lead fluoride (111) (Fm3̄m) on a Cu₂SiS₃(010) (Cc) substrate by ML-r2SCAN+rVV10 (remark: this method failed a lab check) -> separation work 0.9 J m⁻²
gallium(001) (Cmce) on a Ta₆S(001) (C2/c) substrate by ML-r2SCAN+rVV10 (remark: this method failed a lab check) -> separation work 3.6 J m⁻²
Cmcm NbB(001) on P-3m1 Ge2As2Te5(0001) by ML-r2SCAN+rVV10 (remark: this method failed a lab check) -> separation work 1.8 J m⁻²
nickel(100) (Fm3̄m) on a silicon(110) (Fd3̄m) substrate by ML-r2SCAN+rVV10 (remark: this method failed a lab check) -> separation work 4.5 J m⁻²
potassium hexachlorostannate (110) (Fm3̄m) on an ErMg(110) (Pm3̄m) substrate, coincidence cell 4 by ML-r2SCAN+rVV10 (remark: this method failed a lab check) -> separation work 2.6 J m⁻²
Yb₃Si₅(101̄0) (P6̄2m) on an yttrium tantalate (010) (P2/c) substrate by ML-r2SCAN+rVV10 (remark: this method failed a lab check) -> separation work 1.0 J m⁻²
Ca₃Ti₂O₇(100) (Cmc2₁) on a bismuth indate (110) (Pna2₁) substrate by ML-r2SCAN+rVV10 (remark: this method failed a lab check) -> separation work 1.1 J m⁻²
lead selenide (110) (Fm3̄m) on a NdCd(110) (Pm3̄m) substrate by ML-r2SCAN+rVV10 (remark: this method failed a lab check) -> separation work 1.7 J m⁻²